Estimated by a model fitted to DFT

At the ML-estimated HSE06 level, a complex of lutetium in place of one hafnium atom and sodium on the hafnium site in monoclinic HfO2 shows a complex binding energy for total charge 0 of 0.63 eV.
According to ML-predicted HSE06, an interstitial Cr atom paired with Sc on the Zr sublattice at nearest-neighbour distance in monoclinic ZrO2 in P21/c has a binding energy (Fermi level at the host's own trapped hole's level) of 0.5 eV.
According to ML-HSE06, F on N's site next to Te on N's site in wurtzite GaN in P63mc has a binding energy at E_F = the valence band's top of -0.74 eV.
According to ML-predicted HSE06, an extra, interstitial O atom beside a Ga vacancy in monoclinic Ga2O3 has a reaction energy gain for v_Ga(-3) + O_i(0) → v_Ga–O_i(-3) of 0.78 eV.
At the ML-estimated HSE06 level, one Ta atom in place of a host Al atom adjacent to Cl substituting for O in α-Al2O3 (remark: shallow levels aren't counted) shows a transition level above valence band (+1/0) of 6.69 eV.
According to ML-HSE06, the nearest-neighbour configuration of Zn at a site normally held by C and interstitial H in 3C-SiC (remark: shallow levels aren't counted) has a thermodynamic charge transition level (0/-1) from the valence band of 1.08 eV.
According to estimated HSE06, the Li_Al-V_Al pair in wurtzite AlN in P63mc has a binding energy for Li_Al(-1) + v_Al(0) → Li_Al–v_Al(-1) of 0.69 eV.
At the estimated HSE06 level, titanium substituting for lanthanum beside an arsenic atom occupying a lanthanum site in hexagonal La2O3 (remark: shallow levels aren't counted) shows a ε(-2/-3) referenced to the valence band edge of 4.44 eV.
According to estimated HSE06, diffusing P interstitials, q = +3 in GeO2 in P3121 (α-quartz) has a rate-limiting migration barrier of 1.63 eV.
According to estimated HSE06, Al on the C sublattice directly beside interstitial Cu in diamond (C) (remark: shallow levels aren't counted) has a transition level above valence band (0/-1) of 4.77 eV.